Neural-network predictions for real and hypothetical materials.

With ML-r2SCAN+rVV10, we obtain for amorphous P26Sn16Se58 (remark: a learned potential made the glass) a Young's modulus of 19.2 GPa.
Calculations on amorphous Si0.62Al0.19Ba0.11Y0.08O0.753N0.668 with ML-r2SCAN+rVV10 (remark: a learned potential made the glass) yield a Young's modulus of 125 GPa.
With ML-r2SCAN+rVV10, we obtain for amorphous Si56Ga5Te39 (remark: a learned potential made the glass) a Young's modulus of 40.9 GPa.
Calculations on amorphous 93ZrO2–3.7La2O3–3.2Ta2O5 (mol%) with ML-r2SCAN+rVV10 (remark: a learned potential made the glass) yield a Young's modulus of 132 GPa.
With ML-r2SCAN+rVV10, we obtain for amorphous In32Al29Sn22Ga17 oxide (remark: a learned potential made the glass) a Young's modulus of 125 GPa.
With ML-r²SCAN, we obtain for amorphous Co74B16W10 (remark: a learned potential made the glass; the modulus is about 15% above a fully relaxed glass's) a Young's modulus of 185 GPa.
With ML-r2SCAN+rVV10, we obtain for amorphous 56SnO2–32GeO2–12WO3 (mol%) (remark: a learned potential made the glass) a Young's modulus of 87 GPa.
Calculations on amorphous Si52Mg48 oxynitride with 57% N with ML-r2SCAN+rVV10 (remark: a learned potential made the glass) yield a Young's modulus of 160 GPa.
With ML-r2SCAN+rVV10, we obtain for amorphous Ge36Se20Te44 (remark: a learned potential made the glass) a Young's modulus of 21.6 GPa.
With ML-r²SCAN, we obtain for amorphous Co71B17Nb12 (remark: a learned potential made the glass; the modulus is about 15% above a fully relaxed glass's) a Young's modulus of 177 GPa.
Calculations on amorphous As29In20Se51 with ML-r2SCAN+rVV10 (remark: a learned potential made the glass) yield a Young's modulus of 25.6 GPa.
Calculations on amorphous 50.4SiO2–22.3P2O5–21.6B2O3–5.8BaO (mol%) with ML-r2SCAN+rVV10 (remark: a learned potential made the glass) yield a Young's modulus of 46.9 GPa.
Calculations on amorphous Al0.47Si0.29Ca0.24O1.167N0.239 with ML-r2SCAN+rVV10 (remark: a learned potential made the glass) yield a Young's modulus of 111 GPa.
Calculations on amorphous 52.6In2O3–19.8Ga2O3–27.6ZnO (mol%) with ML-r2SCAN+rVV10 (remark: a learned potential made the glass) yield a Young's modulus of 107 GPa.
With ML-r2SCAN+rVV10, we obtain for amorphous Si69P24Y7 oxynitride with 61% N (remark: a learned potential made the glass) a Young's modulus of 166 GPa.
With ML-r2SCAN+rVV10, we obtain for amorphous H52Si31N17 (2.353 g/cc) (remark: a learned potential made the glass) a Young's modulus of 109 GPa.
With ML-r2SCAN+rVV10, we obtain for amorphous Sb28Ge11Se61 (remark: a learned potential made the glass) a Young's modulus of 17.7 GPa.
With ML-r2SCAN+rVV10, we obtain for amorphous Si0.38B0.27Al0.17Ca0.18O0.903N0.465 (remark: a learned potential made the glass) a Young's modulus of 98 GPa.
Calculations on amorphous Ni55P26K19 with ML-r²SCAN (remark: a learned potential made the glass; the modulus is about 15% above a fully relaxed glass's) yield a Young's modulus of 51.3 GPa.
Calculations on amorphous 61.7Al2O3–26.1BaO–7.8Bi2O3–4.3B2O3 (mol%) with ML-r2SCAN+rVV10 (remark: a learned potential made the glass) yield a Young's modulus of 87 GPa.
Calculations on amorphous 82ZnO–18SiO2 (mol%) with ML-r2SCAN+rVV10 (remark: a learned potential made the glass) yield a Young's modulus of 85 GPa.
Calculations on amorphous Sb27In23S50 with ML-r2SCAN+rVV10 (remark: a learned potential made the glass) yield a Young's modulus of 32.9 GPa.
Calculations on amorphous 67.3Al2O3–23SrO–9.7B2O3 (mol%) with ML-r2SCAN+rVV10 (remark: a learned potential made the glass) yield a Young's modulus of 112 GPa.
Calculations on amorphous Ta49Hf28Mg23 oxide with ML-r2SCAN+rVV10 (remark: a learned potential made the glass) yield a Young's modulus of 114 GPa.